AgGa14Pd11Sm2Y2 (space group P-3m1)
functional: ML-r2SCAN
phonon-limited resistivity at 300 K: 30.9 μΩ cm

C6Mo5 (space group P63/mcm)
functional: ML-PBEsol
phonon-limited resistivity at 300 K: 44.9 μΩ cm

Er3Np2Se6 (space group C2/m)
functional: ML-r2SCAN
phonon-limited resistivity at 300 K: 55 μΩ cm

BaCu2GaS4 (space group I-42m)
functional: ML-PBEsol with spin–orbit coupling
phonon-limited resistivity at 300 K: 79 μΩ cm